# Surrogate-model predictions for known or invented materials

ML-r2SCAN gives Gd3 Ge3 Ni2 in Cmcm a Drude plasma energy ħΩ_p of 2.41 eV.
ML-r2SCAN gives a neutral O vacancy in La3Ti2TaO11 in Pmc21 (O-rich) an E_form of 5.62 eV.
ML-r²SCAN with HSE06 band edges predicts that Zr on Sm's site in Sm2Ti2O5S2 in I4/mmm (remark: further charges may be stable; 4f levels left out) has a (+1/0) level relative to the valence band maximum of 1.96 eV.
ML-r²SCAN+rVV10 with HSE06 band edges predicts that monolayer GeS on Au(100) (remark: this method failed a lab check) has a φBn of 1.09 eV.